The numbers that follow are not calculations or measurements: all are machine-learned estimates of what the specified method would give. Some random noise has been added.

Q: What is the ML-predicted r2SCAN relaxed work of separation for the K(110)-on-MoC(10-11) (tungsten carbide structure) interface carrying a sheet density of 6.6e14 H atoms per cm² (remark: not checked against measurements)? A: about 0.7 J/m2.
Density functional theory with ML-predicted r2SCAN puts the segregation energy (final minus initial energy as the dopant leaves the semiconductor interior for the best interface site) for one Mo atom in an interstitial position at the WB/Si(110) interface (remark: an idealized interface) at -2.5 eV.
Checked the ML-predicted r2SCAN interfacial segregation energy (energy at the preferred interface site, taking the semiconductor interior as zero) for one Mg atom in place of a host Si atom located at the Si(111)/ScPt boundary (remark: an idealized interface) and got about -2.8 eV.
Next is a single N interstitial where amorphous La0.9Ga0.1O1.5 meets SiGe(001) (remark: an idealized interface; a learned potential made the glass), where ML-predicted r2SCAN puts the bulk-to-interface segregation energy at -1.1 eV.
As for Cu(001) on RuB2(110) (ruthenium diboride structure) with 1.0e15 atoms/cm² of Cl where the two meet (remark: this method has passed no lab check, and failed one on pairs that react), the work of separation (relaxed, with the impurity staying on whichever surface gives the lower energy) with ML-predicted r2SCAN+rVV10 comes out at about 1.15 J/m².
Turning to Se at a site normally held by Si at the plane of contact between ScNiSi and Si(111) (remark: an idealized interface), the ML-predicted r2SCAN segregation energy amounts to -2.8 eV.
For a substitutional Ga atom at the junction of IrSi and Si(110) (remark: an idealized interface), ML-predicted r2SCAN gives the interface segregation energy (referenced to the dopant inside the semiconductor, negative if the best interface site attracts it) as about -0.76 eV.
This section concerns an interface between Lu and Si(001) containing the Au_i defect (remark: an idealized interface), whose segregation energy (minimum dopant energy over interface sites minus its energy within the semiconductor) in ML-predicted r2SCAN is -3.4 eV.
Within ML-predicted r2SCAN+rVV10, the interfacial work of separation (both surfaces relaxed, impurity retained by the one that binds it more strongly) for Ir(111) in contact with orthorhombic perovskite-type CaSnO3(001) across an interface containing S at 0.14 monolayer coverage (remark: this method failed a lab check: a work of adhesion's change between two substrates) comes to 0.87 J/m2.
Modelling a single Mo interstitial trapped by a dopant-vacancy complex of composition SeV in silicon with ML-predicted HSE06, one finds that the trap binding energy (last interstitial only, all species neutral, positive if trapped) is 3.2 eV.
As for B substituting for Si at the junction of NiAs2 (relaxed from COD 9012572) and Si(001) (remark: an idealized interface), the best-site segregation energy with ML-predicted r2SCAN comes out at -0.4 eV.
For interstitial Fe and interstitial B side by side in GaSb (F-43m), we find the ML-predicted HSE06 association energy (energy released on pairing, with all species neutral) to be 2.8 eV.
With ML-predicted r2SCAN, the interface segregation energy (referenced to the dopant inside the semiconductor, negative if the best interface site attracts it) for a single Cl interstitial located at the Si(110)/Zn (hcp) boundary (remark: an idealized interface) is about -2.2 eV.
When a pair of adjacent defects in germanium comprising substitutional Zn and an interstitial Ni atom is treated with ML-predicted HSE06, the neutral binding energy (referenced to the two isolated neutral defects, positive if pairing is favoured) is 1.47 eV.
The ML-predicted r2SCAN number for the segregation energy per dopant atom of the Os/Si(111) interface with the S_Si substitutional defect (remark: an idealized interface) is -2.49 eV.
We report the ML-predicted HSE06 pair binding energy (energy of the isolated neutral defects minus that of the neutral pair) for the centre in anatase TiO2 resulting from the capture of a single Hf interstitial by a vacancy left by a missing O atom as 0.2 eV.
For a substitutional Ga atom at the interface of ScPd2Ga (relaxed from COD 1523491) on Si(001) (remark: an idealized interface), the best-site segregation energy expected from ML-predicted r2SCAN is -0.9 eV.
